Estimates, from a fitted model

For each compound: ML-estimated band gap [eV]; ML-estimated point of fusion [K]; ML-estimated Debye temperature [K]; ML-estimated average volume per atom [Å³]; ML-estimated formation enthalpy [eV/atom]
Se0.2P0.8: 1.3 680 240 22.5 -0.10
Pmmn Ni3BiSn2O8Br: 2.5 1656 350 13.52 -1.46
K3P3Pd: 1.5 942 230 27.8 -0.58
Ge2As2Te2Se3: 0.9 752 210 24.9 -0.20
CuScGeSe4: 1.0 1084 230 22.7 -0.88
Cu1.001Al4.386Se2.5839Te6.0291: 1.4 1190 220 28.6 -0.63
HfCu2Ba2S5: 1.6 1576 270 22.2 -1.66
Al0.76Ga0.24P: 2.4 2045 500 20.4 -0.72